Estimates for ideal, clean interfaces

Crystal & Functional & Work of separation [J/m²] \\
\hline
Ti$_2$N(110) on a V$_6$Si$_5$(011) substrate & estimated r2SCAN+rVV10 & 4.49 \\
FeSe$_2$(001) on a CaMg$_2$Sb$_2$(10$\bar{1}$1) substrate & estimated r2SCAN+rVV10 & 0.73 \\